Approximate values from a learned model.

When Cs3RbNa2Cr2H12 (P-1) is calculated with ML-r2SCAN+U, the maximum on-site magnetic moment is 2.31 Bohr magnetons.